Estimated by a model fitted to DFT

LaSb (100) deposited on AuZn (110) by ML-r2SCAN+rVV10 → work of separation 1.4 J/m²